Machine-learning estimates, not calculations

baddeleyite-type HfO2, Sr in place of one Hf atom beside a Mn atom occupying a Hf site; ML-HSE06; binding energy when E_F lies at the host's own trapped hole's level -0.1 eV
wurtzite gallium nitride, defect pair of vanadium at an interstitial site and an arsenic atom occupying a nitrogen lattice site; ML-HSE; binding energy Eb (Fermi energy at the valence band edge, isolated defects minus complex) 0.06 eV